Estimates, from a fitted model

For each compound: ML-estimated band gap E_g [electron-volts]; ML-estimated volume per atom V₀ [Å³]; ML-estimated static dielectric constant ε_s
BNiSb, 0.70, 13.90, 20
B₀.₉₂Ho₀.₀₈N [#216], 4.94, 9.05, 8
Ba2Zn3S2, 2.10, 25.0, 17
Sm₆I₁₃ [#15], 1.54, 38.2, 9
Ag₁.₉₂K₀.₀₈MgSiTe₄, 1.73, 30.0, 10
La₀.₉₇Ce₀.₀₃SF, 2.61, 19.22, 17
K₃TaIn₂S₇, 2.58, 26.6, 11
RbV(AgS₂)₂, 1.59, 24.7, 9